Surrogate-model predictions

Compound & Method & Remark & Work of separation [J/m2] \\
\hline
CdGeAs$_2$(100) [I$\bar{4}$2d] covered by Ba$_2$CaWO$_6$(001) [I4/m] & ML-predicted r2SCAN+rVV10 & - & 1.28 \\
OsP$_2$(010) [Pnnm] covered by Fe$_2$B(001) [I4/mcm] & ML-predicted r2SCAN+rVV10 & this method failed a lab check: work of separation & 3.69 \\
Pm-3m ZrRu(100) on C2/m Nb2Se(001) & ML-predicted r2SCAN+rVV10 & - & 2.82 \\
HfSiO$_4$(100) [I4$_1$/amd] covered by SrMg$_2$As$_2$(10$\bar{1}$1) [P$\bar{3}$m1] & ML-predicted r2SCAN+rVV10 & - & 0.64 \\
Ca(001)/LaScO$_3$(100) (orthorhombic perovskite type) interface & ML-predicted r2SCAN+rVV10 & this method failed a lab check: a work of adhesion's change between two substrates & 1.06 \\
CoPt(001) [P4/mmm] covered by TaAs$_2$(20$\bar{1}$) [C2/m] & ML-predicted r2SCAN+rVV10 & - & 3.32 \\
Pm-3m RbCaF3(110) on C2/m BaBiO3(10-1) & ML-predicted r2SCAN+rVV10 & - & 1.28 \\
MgI$_2$(0001) [P$\bar{3}$m1] covered by KHoS$_2$(0001) [R$\bar{3}$m] & ML-predicted r2SCAN+rVV10 & - & 0.17 \\
VIr$_3$(100) [Pm$\bar{3}$m] covered by VB(010) [Cmcm] & ML-predicted r2SCAN+rVV10 & - & 6.59 \\
LaMg$_3$(100) [Fm$\bar{3}$m] covered by IrO$_2$(100) [P4$_2$/mnm] & ML-predicted r2SCAN+rVV10 & - & 4.81 \\
Im-3m Nb(110) on Fd-3m ScNi2(110) & ML-predicted r2SCAN+rVV10 & - & 4.16 \\
ScRh$_3$(111) [Pm$\bar{3}$m] covered by Cr(111) [Im$\bar{3}$m] & ML-predicted r2SCAN+rVV10 & - & 4.02 \\